Surrogate-model predictions

Task: estimate the estimated r2SCAN+rVV10 result for Pm-3n Nb3Pt(100) on Pm-3m Cu3Au(100).
Answer: W_sep 4.21 J/m2